{"formula": "1L HfS₂ on an Au(111) electrode", "xc": "ML-r2SCAN+rVV10", "unrelaxed work of separation [J/m²]": 0.53}